{"compound": "film of antifluorite Na₂O(110) on tetragonal Cu₂ZnSiTe₄(001)", "method": "ML-r2SCAN+rVV10", "interface dipole potential step ΔV [eV]": -1.84}
{"compound": "film of cubic NaBr(100) on orthorhombic K₂PtS₂(011)", "method": "ML-r2SCAN+rVV10", "interface dipole potential step ΔV [eV]": 0.69}
{"compound": "I4/mmm BaO2(001) on Fddd Ag2SO4(011)", "method": "ML-r2SCAN+rVV10", "interface dipole potential step ΔV [eV]": -1.01}
{"compound": "film of cubic GeTe(100) on cubic InP(110), fit 2", "method": "ML-r2SCAN+rVV10", "interface dipole potential step ΔV [eV]": -0.23}
{"compound": "Pnma SrHfO3(010) on Fd-3m Si(100)", "method": "ML-r2SCAN+rVV10", "interface dipole potential step ΔV [eV]": -2.10}
{"compound": "film of trigonal Zr₅Te₆(101̄1) on orthorhombic Ba₂ZnAs₂(010)", "method": "ML-r2SCAN+rVV10", "interface dipole potential step ΔV [eV]": 1.70}
{"compound": "R-3m MoB2(10-14) on 4H SiC(0001)B, fit 2", "method": "ML-r2SCAN+rVV10", "interface dipole potential step ΔV [eV]": 0.16}
{"compound": "film of hexagonal Na₃P(0001) on Ag₅SbSe₄(110) (Cmc2₁)", "method": "ML-r2SCAN+rVV10", "interface dipole potential step ΔV [eV]": -2.29}